# Surrogate-model predictions for materials that may not exist (not first-principles results)

RbSm$_{3}$F$_{10}$ [Fm-3m] / ML-r²SCAN / ΔE$_{f}$ -3.92 eV per atom
calcium(111) on a Zr-terminated orthorhombic perovskite-type strontium zirconate (101) substrate / ML-r2SCAN+rVV10 (remark: this method failed a lab check) / interface separation energy 1.33 J m⁻²